Please note that all values here are machine-learned estimates of the indicated method's results, not actual calculations or measurements. Some random noise has been added.

The short answer is that the estimated HSE06 hybrid DFT binding energy (positive if they attract) (between neutral defects) for the boron–magnesium complex ($\mathrm{B_{Ge}}$–$\mathrm{Mg_{Ge}}$) in Ge is 0.5 eV.
[estimated r2SCAN meta-GGA] The segregation energy (minimum dopant energy over interface sites minus its energy within the semiconductor) for N at an interstitial site at the buried interface of YIr-covered Si(100) (remark: an idealized interface) is -2.7 eV.
With the estimated HSE06 hybrid DFT functional, the binding energy (positive if they attract) (between neutral defects) for a Te substitutional on S adjacent to an As substitutional on S in zinc-blende ZnS works out to 1.06 eV.
For 1L WS2 with an extra vanadium atom on the monolayer sitting right next to an adsorbed Zr atom (remark: all defects neutral), the pairwise binding energy expected from estimated HSE06 hybrid DFT is 2.2 eV.
Going by estimated HSE06 hybrid DFT, the defect-pair binding energy for a pair of adjacent defects in 1L MoSe2 comprising substitutional Fe on the Mo site and a single H atom replacing Se (remark: all defects neutral) should be about 1.60 eV.
The estimated HSE06 hybrid DFT result for the binding energy (positive if they attract) (between neutral defects) of Bi on Zr's site next to interstitial Hf in monoclinic ZrO2 (P21/c) is 2.59 eV.
Note that the estimated r2SCAN meta-GGA relaxed work of separation (cost per unit area of detaching the film, with the impurity on the more favourable face) for the Ag(111)/Ta-terminated TaN(10-12) (tungsten carbide type) interface with 6.4 atoms of Mg per square nanometre (remark: not checked against measurements) is 2.1 J/m².
The short answer is that the estimated r2SCAN meta-GGA separation energy per unit area (after relaxation, impurity kept on the side that minimizes the energy) for the Pd(001)-on-C-terminated tungsten carbide-type WC(0001) interface carrying F at 1/2 monolayer coverage (remark: not checked against measurements) is 1.3 J/m².
